Estimated by a model fitted to DFT

Task: estimate the ML-predicted r2SCAN+rVV10 result for Pm-3m FeCo(110) on I4/mcm Co2B(110).
Answer: interface separation energy 4.5 J m⁻²

Q: What does ML-predicted r2SCAN+rVV10 give for antiperovskite K3AuO(110) covered by orthorhombic NiSi(111) (remark: this method failed a lab check: work of separation)?
A: The interface separation energy is 0.9 J m⁻².

Task: estimate the ML-predicted r2SCAN+rVV10 result for Fm-3m ThGe(100) on P63/mmc Ti(0001).
Answer: interface separation energy 2.9 J m⁻²

Q: What does ML-predicted r2SCAN+rVV10 give for rock-salt TbTe(100) covered by B27-TiB(101)?
A: The interface separation energy is 2.1 J m⁻².

Task: estimate the ML-predicted r2SCAN+rVV10 result for tetragonal CdAs2(100) covered by orthorhombic SrCaGe(001).
Answer: interface separation energy 1.8 J m⁻²

Task: estimate the ML-predicted r2SCAN+rVV10 result for I-43d Cu15Si4(100) on I4/mmm MoSi2(001).
Answer: interface separation energy 2.8 J m⁻²

Q: What does ML-predicted r2SCAN+rVV10 give for orthorhombic BaCl2(100) covered by hexagonal MoTe2(0001)?
A: The interface separation energy is 0.2 J m⁻².

Q: What does ML-predicted r2SCAN+rVV10 give for tetragonal Pt3Ge(112) covered by hexagonal Zr(0001)?
A: The interface separation energy is 5 J m⁻².

Task: estimate the ML-predicted r2SCAN+rVV10 result for monoclinic BiSe2(100) covered by fcc Al(111) (remark: this method failed a lab check: work of separation).
Answer: interface separation energy 1.1 J m⁻²

Q: What does ML-predicted r2SCAN+rVV10 give for fcc Au(111) covered by hexagonal Ru(10-10)?
A: The interface separation energy is 3.3 J m⁻².

Q: What does ML-predicted r2SCAN+rVV10 give for rhombohedral ZnSnF6(01-12) covered by γ′-Cu3Al(100) (remark: this method failed a lab check: work of separation)?
A: The interface separation energy is 0.5 J m⁻².

Task: estimate the ML-predicted r2SCAN+rVV10 result for C54-type TiSi2(001) covered by Rh(001) (remark: this method has passed no lab check, and failed one on pairs that react).
Answer: work of interfacial separation per unit area 5.3 J m⁻²

Q: What does ML-predicted r2SCAN+rVV10 give for cubic NaCl(100) covered by cubic Mo3Ge(100) (remark: this method failed a lab check: work of separation)?
A: The interface separation energy is 0.6 J m⁻².

Task: estimate the ML-predicted r2SCAN+rVV10 result for Cmcm BaPdS2(110) on F-43m AlP(110).
Answer: interface separation energy 0.6 J m⁻²

Q: What does ML-predicted r2SCAN+rVV10 give for tetragonal NbAs(001) covered by δ-NbN(100)?
A: The interface separation energy is 3.1 J m⁻².

Task: estimate the ML-predicted r2SCAN+rVV10 result for cubic MgTe2(100) covered by orthorhombic Ti9Se2(010) (remark: this method failed a lab check: work of separation).
Answer: interface separation energy 1.7 J m⁻²

Task: estimate the ML-predicted r2SCAN+rVV10 result for Fm-3m PtSn2(110) on Fm-3m TaC(100).
Answer: interface separation energy 1.3 J m⁻²

Task: estimate the ML-predicted r2SCAN+rVV10 result for wurtz-stannite AgCd2GaS4(010) covered by tetragonal SnO2(110).
Answer: interface separation energy 1.2 J m⁻²

Q: What does ML-predicted r2SCAN+rVV10 give for P63/mmc MoTe2(0001) on I-42m Ag2BaGeS4(100)?
A: The interface separation energy is 0.3 J m⁻².

Task: estimate the ML-predicted r2SCAN+rVV10 result for orthorhombic Cu2GeTe3(121) covered by WC-type MoP(0001).
Answer: interface separation energy 3 J m⁻²

Q: What does ML-predicted r2SCAN+rVV10 give for Fd-3m LiGa(110) on Fm-3m NaBr(100) (remark: this method failed a lab check: work of separation)?
A: The interface separation energy is 0.4 J m⁻².

Q: What does ML-predicted r2SCAN+rVV10 give for monoclinic HfSe3(001) covered by tetragonal Fe2B(001) (remark: this method failed a lab check: work of separation)?
A: The interface separation energy is 1.7 J m⁻².

Q: What does ML-predicted r2SCAN+rVV10 give for hexagonal Sc5Si3(0001) covered by α-Pt2Si(101)?
A: The interface separation energy is 3.4 J m⁻².

Q: What does ML-predicted r2SCAN+rVV10 give for cubic YPd3(100) covered by tetragonal Ni3P(110)?
A: The interface separation energy is 3 J m⁻².